Machine-learning estimates, not calculations

When Ta on the Al sublattice and Re at a site normally held by Al on neighbouring sites in θ-Al2O3 (space group C2/m) is calculated with ML-HSE06 (remark: shallow levels aren't counted), the transition level above valence band (+4/+3) is 1.3 eV.